ML-DFT-r2SCAN predicts that Mg₃RhIn(011) in Cmcm has a work function of 3.53 eV.

ML-r2SCAN+rVV10 gives YCo₃Ga₂(010) in Cmmm a work function of 3.72 eV.